Rough figures, taken from calculations and perturbed at random

approximate HSE06 predicts that an oxygen–scandium divacancy (V_{O}–V_{Sc}) in cubic scandium sesquioxide (remark: the host may rearrange around v_O–v_Sc(+2)) has an association energy (V_{O}^+2 + V_{Sc}^0 ⇌ (V_{O}-V_{Sc})^+2, energy cost of separating the pair) of 1.53 eV.

approximate r²SCAN gives Na_{i} migration in hexagonal boron nitride (1+ charge state) an E_mig within the (0 0 1) plane of 0.17 eV.

approximate HSE06 gives Si on Al's site next to Zn on Al's site in wurtzite AlN (P63mc) an association energy (Si_{Al}^+1 + Zn_{Al}^-1 ⇌ (Si_{Al}-Zn_{Al})^0, energy cost of separating the pair) of 0.28 eV.

approximate r²SCAN predicts that Ti_{i} migration in monoclinic hafnium(IV) oxide (2+ charge state) (remark: If the spin changes on the way, to 2 unpaired electrons, the barrier in r2SCAN could be as low as 2.66 eV; If the spin changes on the way, to 2 unpaired electrons, the barrier in HSE06 could be as low as 2.61 eV) has a migration energy along [1 0 1] of 2.73 eV.

approximate HSE06 gives an aluminum–nitrogen defect pair (Al_{Y}–N_{O}) in bixbyite yttrium sesquioxide an association energy (Al_{Y}^0 + N_{O}^0 ⇌ (Al_{Y}-N_{O})^0, energy cost of separating the pair) of 0.18 eV.

approximate HSE06 gives a silicon–silicon defect pair (Si_{As}–Si_{Ga}) in zinc-blende gallium monoarsenide an association energy (Si_{As}^-1 + Si_{Ga}^+1 ⇌ (Si_{As}-Si_{Ga})^0, energy cost of separating the pair) of 0.71 eV.

approximate HSE06 predicts that a carbon–nitrogen defect pair (C_{O}–N_{O}) in baddeleyite (zirconium(IV) oxide) (remark: a level of C_O–N_O may be missing) has an association energy (neutral defects, energy cost of separating the pair) of 3.22 eV.

approximate HSE06 predicts that a sodium–vacancy defect pair (Na_{Sr}–V_{Sr}) in tetragonal strontium titanium trioxide (remark: sensitive to the host's soft mode; the perfect host can distort, which the reference lacks) has an association energy (Fermi level at the conduction band minimum, energy cost of separating the pair) of -0.13 eV.

approximate HSE06 predicts that a tantalum–hydrogen defect pair (Ta_{Hf}–H_{i}) in hafnium zirconate (Pc) (modeled as an ordered alloy) has a double acceptor level (−1/−2) above E_v of 5 eV.

approximate HSE06 predicts that a tin–oxygen defect pair (Sn_{Ga}–O_{i}) in indium gallium zinc oxide (P2/m) (modeled as an ordered alloy) has an association energy (Sn_{Ga}^+1 + O_{i}^-2 ⇌ (Sn_{Ga}-O_{i})^-1, energy cost of separating the pair) of 1.36 eV.

approximate r²SCAN predicts that B_{i} migration in wurtzite zinc monoxide (3+ charge state) has an E_mig within the (0 0 1) plane of 0.94 eV.

approximate HSE06 predicts that a carbon–nitrogen defect pair (C_{O}–N_{O}) in low quartz (silicon(IV) oxide) has a donor level (+1/0) above E_v of 3.17 eV.

approximate HSE06 gives Ga on Si's site next to interstitial Fe in diamond cubic Si (Fd-3m) an association energy (Ga_{Si}^-1 + Fe_{i}^+1 + h⁺ ⇌ (Ga_{Si}-Fe_{i})^+1, energy cost of separating the pair) of 0.47 eV.

approximate r²SCAN gives the zirconium–vacancy pair moving on the boron sublattice in zinc-blende boron monoarsenide (2- charge state) a migration barrier for 3D diffusion of 2.82 eV.

approximate HSE06 predicts that a germanium–carbon defect pair (Ge_{Si}–C_{i}) in 4H-carborundum has an association energy (Ge_{Si}^0 + C_{i}^+2 ⇌ (Ge_{Si}-C_{i})^+2, energy cost of separating the pair) of 0 eV.

approximate HSE06 gives Al on Sn's site next to Ga on Sn's site in rutile SnO2 (P42/mnm) (remark: the host may rearrange around Al_Sn–Ga_Sn(+1); a lower state of Al_Sn–Ga_Sn(+1) may be missing) an association energy (Al_{Sn}^0 + Ga_{Sn}^+1 ⇌ (Al_{Sn}-Ga_{Sn})^+1, energy cost of separating the pair) of 1.03 eV.

approximate HSE06 predicts that Mg on C's site next to P on C's site in C (Fd-3m) has an association energy (Mg_{C}^-2 + P_{C}^+1 ⇌ (Mg_{C}-P_{C})^-1, energy cost of separating the pair) of 1.5 eV.

approximate HSE06 predicts that a nitrogen–hydrogen defect pair (N_{O}–H_{i}) in periclase (magnesium monoxide) has an association energy (N_{O}^-1 + H_{i}^+1 ⇌ (N_{O}-H_{i})^0, energy cost of separating the pair) of 2.4 eV.

approximate HSE06 predicts that a niobium–vacancy defect pair (Nb_{Ti}–V_{O}) in rutile (titanium(IV) oxide) (remark: sensitive to the host's soft mode) has an association energy (neutral defects, energy cost of separating the pair) of -0.11 eV.

approximate r²SCAN gives the indium–vacancy pair moving on the germanium sublattice in diamond-cubic germanium (1- charge state) (remark: At the lowest form or the saddle a carrier is only weakly bound, and spreads over much of the supercell) a migration barrier for 3D diffusion of 1.7 eV.

approximate HSE06 predicts that F on O's site next to Si on Ge's site in rutile GeO2 (P42/mnm) has an association energy (neutral defects, energy cost of separating the pair) of 0.65 eV.

approximate HSE06 gives an oxygen vacancy (V_{O}) in rhombohedral perovskite lanthanum aluminium oxide a donor level (+1/0) above E_v of 3.91 eV.

approximate HSE06 predicts that Ca on Al's site next to a vacancy of Al in α-Al2O3 (R-3c) (remark: Ca_Al–v_Al can rearrange into a lower defect; v_Al can rearrange into a lower defect) has an association energy (Ca_{Al}^-1 + V_{Al}^-2 ⇌ (Ca_{Al}-V_{Al})^-3, energy cost of separating the pair) of 0.32 eV.

approximate HSE06 gives an aluminum–aluminum defect pair (Al_{Si}–Al_{Si}) in sinoite (disilicon dinitride oxide) an acceptor level (0/−1) above E_v of 0.87 eV.

approximate HSE06 predicts that Ta_{i} migration in orthorhombic yttrium(III) fluoride (2+ charge state, unpaired electrons: 1) has a migration energy along [0 1 0] of 1.66 eV.

approximate HSE06 predicts that an iron–lithium defect pair (Fe_{Ga}–Li_{i}) in monoclinic gallium sesquioxide has an association energy (Fe_{Ga}^-1 + Li_{i}^+1 ⇌ (Fe_{Ga}-Li_{i})^0, energy cost of separating the pair) of 0.91 eV.

approximate r²SCAN gives Ni migration by the vacancy mechanism in CdTe (F-43m) (zinc-blende, on Cd's site, paired with a vacancy of Cd, charge -2, unpaired electrons: 2) a migration barrier for 3D diffusion of 0.98 eV.

approximate HSE06 predicts that Cl_{i} migration in zinc-blende gallium monophosphide (1+ charge state) has a migration barrier for 3D diffusion of 1.67 eV.

approximate HSE06 predicts that an oxygen–phosphorus defect pair (O_{S}–P_{S}) in 2H-moly disulfide (P6_3/mmc) has an acceptor level (0/−1) above E_v of -0.31 eV.

approximate HSE06 predicts that Mg on Ga's site next to Mn on Ga's site in wurtzite GaN (P63mc) has an association energy (Mg_{Ga}^-1 + Mn_{Ga}^-1 ⇌ (Mg_{Ga}-Mn_{Ga})^-2, energy cost of separating the pair) of -0.29 eV.

approximate HSE06 predicts that Si on Al's site next to Si on Al's site in zinc-blende AlAs (F-43m) has an association energy (Si_{Al}^+1 + Si_{Al}^+1 ⇌ (Si_{Al}-Si_{Al})^+2, energy cost of separating the pair) of -0.03 eV.

approximate r²SCAN predicts that La_{i} migration in ordered zinc-blende SiGe (3+ charge state) (remark: In r2SCAN, at the highest saddle, a mostly empty level lies below the host's valence edge, so the defect may not quite hold this charge there; At the highest saddle the closed shell isn't the lowest electronic state) has a migration barrier for 3D diffusion of 1.35 eV.